ML-r2SCAN+rVV10 predicts that Fm-3m Ag(110) on P3221 SiO2(10-11), fit 2 (remark: this method failed a lab check) has a work of separation of 1.5 J/m2. ML-r2SCAN+rVV10 gives Pnma Mg2SiO4(101) on P63/mmc Ti(10-11), fit 3 (remark: this method failed a lab check) a work of separation of 2.5 J/m2. ML-r2SCAN+rVV10 gives CdS(101̄0) [P6₃mc] grown on Sr₃SiO₅(101) [P4/ncc] (remark: this method failed a lab check) a work of separation of 1.0 J/m2. ML-r2SCAN+rVV10 gives I4/mcm Ta2Si(101) on Pnma Co2Si(100) (remark: this method failed a lab check) a work of separation of 5.7 J/m2. ML-r2SCAN+rVV10 predicts that SrCN₂(011̄2) [R3̄m] grown on CaAgP(0001) [P6̄2m] (remark: this method failed a lab check) has a work of separation of 0.8 J/m2. ML-r2SCAN+rVV10 gives P-3m1 Ag2F(10-10) on R-3c Ga2O3(0001) (remark: this method failed a lab check) a work of separation of 1.5 J/m2. ML-r2SCAN+rVV10 predicts that Pm-3m FeNi3(100) on P213 CoSi(100), fit 2 (remark: this method failed a lab check) has a work of separation of 4.3 J/m2. ML-r2SCAN+rVV10 gives Ti(101̄0) [P6₃/mmc] grown on Ba₂In₂O₅(100) [Ima2] (remark: this method failed a lab check) a work of separation of 4.6 J/m2. ML-r2SCAN+rVV10 predicts that InGaP₂(112) [P4̄m2] [zincblende (110)] grown on ScAl₃C₃(0001) [P6₃/mmc] (remark: this method failed a lab check) has a work of separation of 1.5 J/m2. ML-r2SCAN+rVV10 gives Im-3m Na(100) on P63mc InN(10-10) (remark: this method failed a lab check) a work of separation of 1.3 J/m2. ML-r2SCAN+rVV10 predicts that Fm-3m Co2MnAl(100) on P42/mnm RuO2(110) (remark: this method failed a lab check) has a work of separation of 3.5 J/m2. ML-r2SCAN+rVV10 gives P-3m1 BaMg2Sb2(10-11) on I4/m Ga2Te5(100) (remark: this method failed a lab check) a work of separation of 0.3 J/m2.